- amorphous B58N29C9H4 at 2.308 g/cm³: ML-r2SCAN+rVV10 (remark: a learned potential made the glass) Young's modulus 250 GPa